Machine-learning estimates for real and hypothetical materials (not first-principles results).

ML-r2SCAN run on Ir8Co3Pd4 in Ima2 finished: degree of spin polarization of the current = -2 %
ML-r2SCAN run on HfTa2V5 in I4/mmm finished: degree of spin polarization of the current = 6 %
ML-r2SCAN+rVV10 run on AgMo3VS8 in R3m finished: degree of spin polarization of the current = 10 %
ML-r2SCAN run on FePt3Ge in C2/c finished: degree of spin polarization of the current = 52 %